| Formula | Space group | Case | Theory | Remark | Result |
|---|---|---|---|---|---|
| a-Al₃₇.₄Ba₃.₃O₅₉.₃ | - | - | ML-r2SCAN meta-GGA | a learned potential made the glass | total dielectric constant (electronic + ionic) 8.9 |
| tetragonal Ni3 O7 Sn2 | #139 | - | ML-r2SCAN meta-GGA | - | B0 181 GPa |
| interface of K₀.₅Na₀.₅TaO₃ with KTa₀.₇₅Nb₀.₂₅O₃ on Ba₀.₅Sr₀.₅TiO₃(001) | - | - | an ML model of a dielectric-dependent hybrid + SOC | this method failed a lab check | Ev(K₀.₅Na₀.₅TaO₃) - Ev(KTa₀.₇₅Nb₀.₂₅O₃) -0.05 eV |
| orthorhombic Ba2 Hf1 O4 | #55 | neutral O vacancy, O-rich | ML-r2SCAN meta-GGA | - | formation energy 6.46 eV |